At the ML-r2SCAN level, AcK₃Se₆Y₂ [No. 12] shows a r2SCAN high-frequency relative permittivity of 4.82.
At the ML-r2SCAN+rVV10 level, α-Ge₃N₄(101̄0) on a tetragonal AlInP₂(100) [zincblende (110)] substrate (remark: this method failed a lab check) shows a separation work of 1.94 J m-2.
At the ML-HSE06 level, SiMgOxNy glass (Si:Mg = 57:43, O:N = 89:11) (remark: a learned potential made the glass) shows a predicted gap with tail states of 4.64 eV.
At the ML-r2SCAN+rVV10 with HSE06 band edges level, MoTe₂ monolayer supported on TiS₂ (remark: this method failed a lab check) shows an n-type SBH of 1.42 eV.